Approximate values from a learned model for known or invented materials:

[ML-r2SCAN meta-GGA] ZnAl3O5 (zinc aluminum oxide) (R-3m), (12-38)-oriented surface: surface energy = 1.16 J/m2
[ML-r2SCAN+U+rVV10] Li2Mn2Sn2O7 (Ama2), (100) surface: ionization energy = 4.46 eV
[ML-r2SCAN meta-GGA] PdSi on diamond(001): interface energy = 3.91 J/m²
[ML-r2SCAN with HSE06 band edges] Ta2Si/diamond (001) Schottky contact (remark: this method failed a lab check): electron barrier = 4.01 eV
[ML-r2SCANh] cadmium metastannate (P-3): static permittivity = 11.4
[ML-r2SCAN+rVV10] Cu3Au (111) on B-ended VB2 (0001) (remark: this method failed a lab check): work of separation = 3.11 J/m²
[ML-HSE06 hybrid DFT] Pb2ZrSnO6 (lead zirconium tin oxide) (R3m), hydrogen interstitial defect (H_i) (remark: further charges may be stable): transition level above valence band (0/-1) = 3.31 eV
[ML-r2SCAN+rVV10] Pm-3m BaSnO3(100) on Fd-3m Si(100), fit 2 (remark: this method failed a lab check): work of separation = 2.48 J/m²
[ML-r2SCAN+U] Pr2NiZrO6 (praseodymium nickel zirconium oxide) (P21/c): hole mass = 3.9 m_e
[ML-r2SCAN+U+rVV10] CAl2Cl2Br6 (C2/m): energy of formation = -0.95 eV/atom
[ML-r2SCAN with HSE06's shift] a-Ti-Ge-Mg-O (cation ratio Ti:Ge:Mg = 68:24:8) (remark: a learned potential made the glass; this method failed a lab check): estimated Tauc gap = 4.18 eV
[ML-HSE06+SOC] Si0.03125Ge0.875Sn0.09375/Si0.34375Ge0.65625 on Si0.53125Ge0.46875(001) (remark: this method failed a lab check): electron barrier from the first layer into the second = -0.05 eV
[ML-r2SCAN+rVV10] a-Zn-Sn-In-Ge-O (cation ratio Zn:Sn:In:Ge = 33:28:22:17) (remark: a learned potential made the glass): density = 6.04 g/cm³
[ML-r2SCAN meta-GGA] Zr4Pd4Sn3Sb (zirconium palladium tin antimonide) (P-43m): energy of formation = -0.85 eV/atom
[ML-r2SCAN+rVV10] BeIn2Te4 (beryllium indium telluride) (I-4): energy of formation = -0.43 eV/atom
[ML-HSE06+SOC] ZnxCd1−xSe (x = 0.4375)/ZnS1−xTex (x = 0.625) heterostructure on InP(001) (remark: this method failed a lab check): hole barrier from the first layer into the second = -0.61 eV
[ML-r2SCAN with HSE06 band edges] Ca2Y2O5 (calcium yttrium oxide) (C2/m), nitrogen-for-oxygen substitution (N_O) (remark: further charges may be stable): transition level above valence band (+1/0) = 1.20 eV
[ML-r2SCAN meta-GGA] LaAlN2 (P21/c): energy of formation = -1.54 eV/atom
[ML-HSE06 hybrid DFT] Ba2ZnGeSe4 (C2): electronic permittivity = 6.25
[ML-HSE06 hybrid DFT] a-Te34.6Mg3O42.4N19.9 (remark: a learned potential made the glass): estimated gap with tail states = 2.62 eV
[ML-r2SCAN, from the Fermi surface] TeFeAl4 (Pmma): mean plasma frequency = 1.84 eV
[ML-r2SCAN meta-GGA] BaY2WTe6 (barium yttrium tungsten telluride) (P63/m), (10-11)-oriented surface: surface energy = 0.29 J/m2
[ML-r2SCAN meta-GGA] intermetallic Cu7La3 (C2/m): plasma frequency = 3.26 eV
[an ML model of a dielectric-dependent hybrid+SOC] La0.5Ga0.5Al0.5Sc0.5O3/BaxSr1−xTiO3 (x = 0.5) heterostructure on PbGeO3(001) (remark: this method failed a lab check): hole barrier from the first layer into the second = -0.44 eV